Machine-learning estimates, not calculations

| compound | method | remark | result |
|---|---|---|---|
| Cu(111) on Si-ended Ti3SiC2(0001) (312 MAX structure) | estimated r2SCAN+rVV10 | this method has passed no lab check, and failed one on pairs that react | ideal work of separation (W_sep) 3.4 J m-2 |
| PbBrF(001) [P4/nmm]/Si(110) [Fd-3m] | estimated r2SCAN+rVV10 | - | separation work 0.4 J m-2 |
| V5Si3(100) [I4/mcm]/SrS(100) [Fm-3m] | estimated r2SCAN+rVV10 | this method failed a lab check: work of separation | separation work 1.4 J m-2 |
| Zr5Al3C(0001) [P63/mcm]/Nb2AlC(0001) [P63/mmc] | estimated r2SCAN+rVV10 | - | separation work 4.4 J m-2 |
| MoO2(101) [P42/mnm]/ZnSnSb2(110) [I-42d] | estimated r2SCAN+rVV10 | this method failed a lab check: work of separation | separation work 1 J m-2 |
| Fm-3m HfN(100) on Pbca HfO2(001) | estimated r2SCAN+rVV10 | this method failed a lab check: work of separation | separation work 2.1 J m-2 |
| TiRu(100) [Pm-3m]/MgPd(110) [Pm-3m] | estimated r2SCAN+rVV10 | - | separation work 3.1 J m-2 |
| Ni3B(010) [Pnma]/WN(0001) [P-6m2] | estimated r2SCAN+rVV10 | - | separation work 6.3 J m-2 |
| RbF(100) [Fm-3m]/GaP(110) [F-43m] | estimated r2SCAN+rVV10 | - | separation work 0.2 J m-2 |
| ZrS3(001) [P21/m]/K2PtCl4(201) [P4/mmm] | estimated r2SCAN+rVV10 | - | separation work 0.2 J m-2 |
| MoP(10-10) [P-6m2]/GaAs(110) [F-43m] | estimated r2SCAN+rVV10 | this method failed a lab check: work of separation | separation work 1.1 J m-2 |
| InGaO3(0001) [P63/mmc]/Ho2O2Se(0001) [P-3m1] | estimated r2SCAN+rVV10 | - | separation work 1.2 J m-2 |
| Ti2AlC(0001) [P63/mmc]/PdSb2(111) [Pa-3] | estimated r2SCAN+rVV10 | - | separation work 3.4 J m-2 |
| P-4m2 InGaSb2(100) [zincblende (110)] on Pn-3m Ag2O(100) | estimated r2SCAN+rVV10 | - | separation work 1.5 J m-2 |
| Ir3Ge7(110) [Im-3m]/TiCoSb(110) [F-43m] | estimated r2SCAN+rVV10 | this method failed a lab check: work of separation | separation work 3 J m-2 |
| ScGe(010) [Cmcm]/BiI3(0001) [R-3] | estimated r2SCAN+rVV10 | this method failed a lab check: work of separation | separation work 0.7 J m-2 |
| Cu3Al(100) [Pmmn]/Li2PdO2(011) [Immm] | estimated r2SCAN+rVV10 | this method failed a lab check: work of separation | separation work 1.1 J m-2 |
| Nb5Si3(100) [I4/mcm]/NiSi3P4(100) [I-42m] | estimated r2SCAN+rVV10 | this method failed a lab check: work of separation | separation work 3.8 J m-2 |
| SrPd2(110) [Fd-3m]/ErAs(100) [Fm-3m] | estimated r2SCAN+rVV10 | - | separation work 1.9 J m-2 |
| P63/mmc Os(0001) on Cmce P(010) | estimated r2SCAN+rVV10 | this method failed a lab check: work of separation | separation work 2.3 J m-2 |
| Pd20Te7(01-12) [R-3]/ThNi2(10-10) [P6/mmm] | estimated r2SCAN+rVV10 | - | separation work 3.2 J m-2 |
| NiSi2(110) (fluorite type) covered by Ca(111) | estimated r2SCAN+rVV10 | this method has passed no lab check, and failed one on pairs that react | ideal work of separation (W_sep) 2.3 J m-2 |
| NbP(001) [I41md]/MgAu(111) [Pm-3m] | estimated r2SCAN+rVV10 | - | separation work 3 J m-2 |
| HfN(100) [Fm-3m]/CoSi2(110) [Fm-3m] | estimated r2SCAN+rVV10 | - | separation work 2.8 J m-2 |